| Compound | Space group | System | Theory | Heat of solution from its element [eV] |
|---|---|---|---|---|
| cubic Cr | Im-3m | dilute Si impurity | ML-r2SCAN | -0.51 |
| bcc Mo | - | dilute Mg impurity | ML-r2SCAN | 0.80 |
| bct In | - | dilute Ga impurity | ML-r2SCAN | 0.41 |
| Sn | Fd-3m | dilute Cu solute | ML-r2SCAN | 1.29 |